{"compound": "HgCaAl4Se8", "space_group": "Amm2", "method": "ML-r2SCAN shifted to the HSE06 gap + spin-orbit coupling", "n_c(589 nm)": 2.61}